O15 Pb5 W1 Zr4 (Cm, No. 8) / ML-r2SCAN / εs: 66
Ba1 La1 Nb1 O6 Sr1 (P-1, No. 2) / ML-r2SCAN / εs: 41
Ba1 Co1 La1 O6 Ru1 (R3, No. 146) / ML-r²SCAN+U and HSE06 / εs: 25
Ca1 O12 Sr2 Tm6 (P21/m, No. 11) / ML-PBEsol / εs: 19
In3Ag3Ge3W6O22 (I-4) / ML-r2SCAN / εs: 31
ThNI (P4/nmm) / ML-r2SCAN / εs: 17
Ca2 Cu2 F2 S1 Se1 (P4mm, No. 99) / ML-r2SCAN / εs: 14
Ba1 Ni2 O8 P2 (R-3, No. 148) / ML-r²SCAN+U and HSE06 / εs: 9
RbGdTe2O8 (C2/c) / ML-r2SCAN / εs: 11
As3 Te6 Y1 (P21/m, No. 11) / ML-r2SCAN / εs: 42
Fe1 Nb1 O6 Sr2 (Fm-3m, No. 225) / ML-r²SCAN+U and HSE06 / εs: 61
Li2Ti3Pd2AgIn3 (Imm2) / ML-HSEsol / εs: 30